Machine-learning estimates, not calculations

When the 1NN complex of P on the O sublattice with H at an interstitial site in monoclinic HfO2 is calculated with estimated HSE06 (remark: shallow levels aren't counted), the thermodynamic charge transition level (+6/+4) from the valence band is 1.65 eV.